Estimates, from a fitted model

Columns: ML-estimated thermal conductivity k [W/(cm K)]; ML-estimated volume per atom [Å³]; ML-estimated Debye temperature [K]
Eu₈Sn₃Sb₅ 0.013 33 186
Sn₀.₉₈Hf₀.₀₂Bi₄O₇ 0.012 15.7 255
DyTaSb₃ 0.09 24 232
KGdTe2O8 0.028 14.5 319
ordered CdS₀.₅Te₀.₅ 0.029 29 178
Al₀.₇₆In₀.₂₄As 0.11 24 342
FeGe₂HO₆ 0.054 11.0 476
La₁.₈B₀.₂ZnPdO₆ 0.024 12.4 383
YbBe2Sb2 0.051 21 260
ZnNd₂Te₄ 0.010 32 187
Fe₄Ge₃O₁₂ 0.068 11.2 561
In₂.₇₈Ga₀.₂₂O₄ 0.063 13.0 407
Cs₃Bi₂I₆F₃ 0.0026 38 117
AgBiPdSO₃ 0.010 15.8 218
AlS 0.12 21 323
Ti₅AlO₂ 0.069 13.2 512
RbSrCaF₅ 0.015 17.9 324
InClO 0.063 19.0 242
CeP12Ge4 0.040 19.3 377
Sr₂AsMnAlP₂ 0.020 23 296
BaSrGe 0.0079 36 188
LuLaS₃ 0.014 24 274
Na2SiSe3 0.009 26 198
SrZn2Bi2 0.019 29 177